Q: What does ML-HSE06 on a learned potential's paths give for v_{Ca} migration in tetragonal CaMg30VO32 [P4/mmm] (ion charge: 2, path: the easiest)?
A: The diffusion energy barrier is 2.60 eV.

Task: estimate the ML-r²SCAN on a learned potential's paths result for V_{Hg} migration in hexagonal Li2Hg [P6/mmm] (path: the easiest).
Answer: diffusion energy barrier 0.65 eV

Q: What does ML-HSE06 on a learned potential's paths give for V_{Mg} migration in cubic Mg8MnCdTe10 [P-43m] (ion charge: 2, path: the easiest)?
A: The diffusion energy barrier is 0.83 eV.

Q: What does ML-r²SCAN on a learned potential's paths give for O migration by the vacancy mechanism in MoO3 [P21/c] (charge: -2, path: the easiest)?
A: The diffusion energy barrier is 0.81 eV.

Task: estimate the ML-HSE06 on a learned potential's paths result for Mn_{i} migration in orthorhombic SrMn2S4 [Fdd2] (ion charge: 1, path: the easiest).
Answer: diffusion energy barrier 0.84 eV

Q: What does ML-r²SCAN on a learned potential's paths give for Ca migration by the vacancy mechanism in Ca2MgSe3 [Immm] (charge: 2, path: the easiest)?
A: The diffusion energy barrier is 1.29 eV.

Q: What does ML-r²SCAN on a learned potential's paths give for Co_{i} migration in cubic CoScO3 [Pm-3m] (ion charge: 2, path: the easiest)?
A: The diffusion energy barrier is 1.07 eV.

Q: What does ML-r²SCAN+rVV10 on a learned potential's paths give for Cd_{i} migration in tetragonal ZnCd7TeS8 [P4122] (ion charge: 2, path: the easiest)?
A: The diffusion energy barrier is 0.31 eV.

Q: What does ML-r²SCAN on a learned potential's paths give for Ga_{i} migration in tetragonal FeGaGe2 [I4/mmm] (path: the easiest)?
A: The diffusion energy barrier is 0.35 eV.

Q: What does ML-HSE06 on a learned potential's paths give for Se migration by the interstitial mechanism in Cd8S7Se [F-43m] (path: the easiest)?
A: The diffusion energy barrier is 0.48 eV.

Q: What does ML-r²SCAN on a learned potential's paths give for Sc_{i} migration in hexagonal SmLaSc [P-62m] (path: the easiest)?
A: The diffusion energy barrier is 0.34 eV.

Task: estimate the ML-HSE06 on a learned potential's paths result for Ag_{i} migration in tetragonal Ba2Ag2NiO2Se2 [I4/mmm] (ion charge: 1, path: the easiest).
Answer: diffusion energy barrier 0.01 eV

Task: estimate the ML-HSE06 on a learned potential's paths result for S_{i} migration in tetragonal BaCuNbS4 [I-4] (path: the easiest).
Answer: diffusion energy barrier 0.64 eV

Task: estimate the ML-r²SCAN on a learned potential's paths result for V_{Al} migration in antiperovskite Er3AlC (path: the easiest).
Answer: diffusion energy barrier 3.01 eV

Q: What does ML-r²SCAN on a learned potential's paths give for Sn migration by the interstitial mechanism in Sn3Te4 [C2/m] (path: the easiest)?
A: The diffusion energy barrier is 0.46 eV.

Q: What does ML-HSE06 on a learned potential's paths give for Eu migration by the vacancy mechanism in Eu3P3N7 [P2/c] (charge: 2, path: the easiest)?
A: The diffusion energy barrier is 1.95 eV.

Task: estimate the ML-r²SCAN on a learned potential's paths result for Zn migration by the vacancy mechanism in Zn4YGaO7 [P63/mmc] (charge: 2, path: the easiest).
Answer: diffusion energy barrier 1.15 eV

Q: What does ML-r²SCAN on a learned potential's paths give for V_{Rh} migration in tetragonal Rh2FeAl [I4/mmm] (path: the easiest)?
A: The diffusion energy barrier is 2.34 eV.

Q: What does ML-r²SCAN on a learned potential's paths give for V_{N} migration in tetragonal Zr5RuN3 [P4/mmm] (path: the easiest)?
A: The diffusion energy barrier is 2.84 eV.

Q: What does ML-HSE06 on a learned potential's paths give for Se_{i} migration in cubic Zn4TeSe3 [P-43m] (path: the easiest)?
A: The diffusion energy barrier is 0.55 eV.

Q: What does ML-r²SCAN on a learned potential's paths give for Si_{i} migration in monoclinic CaBi2SiO6 [P21] (ion charge: 1, path: the easiest)?
A: The diffusion energy barrier is 1.13 eV.

Task: estimate the ML-HSE06 on a learned potential's paths result for Ca migration by the vacancy mechanism in Ca2RuO5 [Pnma] (charge: 2, path: the easiest).
Answer: diffusion energy barrier 0.91 eV

Task: estimate the ML-r²SCAN+rVV10 on a learned potential's paths result for S_{i} migration in triclinic La3MnGaS7 [P-1] (path: the easiest).
Answer: diffusion energy barrier 0.63 eV

Q: What does ML-r²SCAN+rVV10 on a learned potential's paths give for Mo migration by the vacancy mechanism in Sc2MoO6 [P2/c] (charge: 3, path: the easiest)?
A: The diffusion energy barrier is 2.47 eV.